# Neural-network predictions for possibly hypothetical materials (not first-principles results)

We ran ML-r2SCAN on Y6CuAl2 (P-62m) and found that its unscreened intraband plasma energy is 2.66 eV. We ran ML-r2SCAN on Y2Pd5Au5 (Pmmm) and found that its unscreened intraband plasma energy is 4.32 eV. We ran ML-r2SCAN on HfTi4Al (P4/mmm, no. 123) and found that its unscreened intraband plasma energy is 3.34 eV. We ran ML-r2SCAN+rVV10 on NbWSe4 (C2/m, no. 12) and found that its unscreened intraband plasma energy is 2.46 eV. When Sr2Pd3Zn4Sn (P-4m2, no. 115) is calculated with ML-r2SCAN, the unscreened intraband plasma energy is 4.37 eV. We ran ML-r2SCAN on Sn2TaNbAg4 (P-6m2, no. 187) and found that its unscreened intraband plasma energy is 3.79 eV. We ran ML-r2SCAN on Pt8AuSi5 (C2/m) and found that its unscreened intraband plasma energy is 3.45 eV. When Mg3In (P63/mmc, no. 194) is calculated with ML-r2SCAN, the unscreened intraband plasma energy is 6.72 eV. We ran ML-r2SCAN on Rh3Mn2Al (P4/mmm) and found that its unscreened intraband plasma energy is 4.14 eV. When YMgZn2Ga2 (P-3m1, no. 164) is calculated with ML-r2SCAN, the unscreened intraband plasma energy is 5.47 eV. When Mg2Ni3In (P63/mmc, no. 194) is calculated with ML-r2SCAN, the unscreened intraband plasma energy is 4.21 eV. We ran ML-r2SCAN on Ba2YMg10Zr5Al4 (Immm, no. 71) and found that its unscreened intraband plasma energy is 2.31 eV. When Sn4Ni2C5 (Pmm2, no. 25) is calculated with ML-r2SCAN, the unscreened intraband plasma energy is 3.20 eV. We ran ML-r2SCAN on LaRh4Al3 (Pmmm, no. 47) and found that its unscreened intraband plasma energy is 4.11 eV. We ran ML-r2SCAN on Nb2Pd3Pt4 (C2/m) and found that its unscreened intraband plasma energy is 3.43 eV. We ran ML-r2SCAN on Sr6InBa (I4/mmm) and found that its unscreened intraband plasma energy is 2.31 eV. When YbPrAl3Si2Ge (I41md) is calculated with ML-r2SCAN, the unscreened intraband plasma energy is 2.95 eV. When Sr4Pt (I4/mmm, no. 139) is calculated with ML-r2SCAN+rVV10, the unscreened intraband plasma energy is 2.49 eV. When SrRh2Fe5 (Immm) is calculated with ML-r2SCAN, the unscreened intraband plasma energy is 3.82 eV. When BaCu6Si4 (P-6m2, no. 187) is calculated with ML-r2SCAN, the unscreened intraband plasma energy is 4.87 eV. When V3GaC2 (P63/mmc, no. 194) is calculated with ML-r2SCAN, the unscreened intraband plasma energy is 3.35 eV. We ran ML-r2SCAN+rVV10 on Ti3Cu2ZnGa6 (P1) and found that its unscreened intraband plasma energy is 3.62 eV. We ran ML-r2SCAN on HfNbCu6 (P-6m2, no. 187) and found that its unscreened intraband plasma energy is 3.69 eV. We ran ML-r2SCAN on Zr2TiMnBi4 (P-6m2, no. 187) and found that its unscreened intraband plasma energy is 2.70 eV. We ran ML-r2SCAN on Mg6CuSi2Pt5 (Cmmm, no. 65) and found that its unscreened intraband plasma energy is 4.81 eV. We ran ML-r2SCAN on Sr3Ag3Au8 (Immm, no. 71) and found that its unscreened intraband plasma energy is 4.33 eV. When Sc5AsCd5 (C2/m) is calculated with ML-r2SCAN+rVV10, the unscreened intraband plasma energy is 2.87 eV. When Rh7Co (Fm-3m) is calculated with ML-r2SCAN, the unscreened intraband plasma energy is 7.65 eV. We ran ML-r2SCAN on YScHf2P4 (P2/m) and found that its unscreened intraband plasma energy is 5.24 eV. When Nb5Lu4P4 (I4/m, no. 87) is calculated with ML-r2SCAN, the unscreened intraband plasma energy is 2.42 eV. We ran ML-r2SCAN on Fe2Cu (P-3m1, no. 164) and found that its unscreened intraband plasma energy is 6.90 eV. When Ti4KRu5 (P4/mmm) is calculated with ML-r2SCAN, the unscreened intraband plasma energy is 4.36 eV.